Machine-learning estimates, not calculations

Calculations on P-6m2 WN(10-12) on C2/m Sr2Ru3O10(10-1) with surrogate r²SCAN+rVV10 yield a work of separation of 4.78 J/m².

Calculations on the Ti6Ge5(010) [Ibam]/RbHoO2(10-14) [R-3m] interface with surrogate r²SCAN+rVV10 (remark: this method failed a lab check: work of separation) yield a work of separation of 1.31 J/m².

With surrogate r²SCAN+rVV10, we obtain for Ca(001) on LaPO4(010) (monazite structure) (remark: this method failed a lab check: a work of adhesion's change between two substrates) a work of separation of 0.74 J/m².

Calculations on Fd-3m Lu2Sn2O7(110) on P21/m HfSe3(10-1) with surrogate r²SCAN+rVV10 yield a work of separation of 1.17 J/m².

With surrogate r²SCAN+rVV10, we obtain for the PbTiO3(100) [P4mm]/CaMg2Bi2(0001) [P-3m1] interface a work of separation of 1.33 J/m².

With surrogate r²SCAN+rVV10, we obtain for Pm-3m LiTl(111) on R-3m RbNdSe2(0001) (remark: this method failed a lab check: work of separation) a work of separation of 0.42 J/m².

With surrogate r²SCAN+rVV10, we obtain for P213 RhSi(100) on P63/m Nb3S4(11-20) a work of separation of 1.2 J/m².

Calculations on Cmc21 Ca3Ti2O7(100) on P-31m CaSb2O6(10-12) with surrogate r²SCAN+rVV10 yield a work of separation of 1.35 J/m².

Calculations on the AcH2(111) [Fm-3m]/Mg(10-10) [P6_3/mmc] interface with surrogate r²SCAN+rVV10 yield a work of separation of 1.09 J/m².

With surrogate r²SCAN+rVV10, we obtain for the ZnO(11-20) [P6_3mc]/BaZnO2(0001) [P3_121] interface a work of separation of 1.31 J/m².

Calculations on the Sc5Si3(10-10) [P6_3/mcm]/UO3(110) [Pm-3m] interface with surrogate r²SCAN+rVV10 (remark: this method failed a lab check: work of separation) yield a work of separation of 3.22 J/m².

With surrogate r²SCAN+rVV10, we obtain for Co(0001)/NaCl(001) (rock salt structure) (remark: this method failed a lab check: a work of adhesion's change between two substrates) a work of separation of 0.49 J/m².

With surrogate r²SCAN+rVV10, we obtain for the CoSi(100) [P2_13]/RbSmSe2(0001) [R-3m] interface (remark: this method failed a lab check: work of separation) a work of separation of 0.36 J/m².

With surrogate r²SCAN+rVV10, we obtain for P63/mmc CuS(0001) on F-43m CuCl(111)A (remark: this method failed a lab check: work of separation) a work of separation of 0.48 J/m².

With surrogate r²SCAN+rVV10, we obtain for the AlInP2(112) [P-4m2] [zincblende (110)]/RbTbSe2(10-11) [R-3m] interface a work of separation of 0.41 J/m².

Calculations on the Ni3B(010) [Pnma]/Co(100) [Fm-3m] interface with surrogate r²SCAN+rVV10 yield a work of separation of 4.94 J/m².